crystal, theory, interface energy [J/m²]
TaB2 on InAlAs2(110), ML-r²SCAN, 1.38
VNi₃/CdTe(001) contact, ML-r²SCAN, 1.16
Mg/AlGaN₂(0001̄) contact, ML-r²SCAN, -0.11
Au₂Pb/H-terminated diamond(001) contact, ML-r²SCAN, 0.55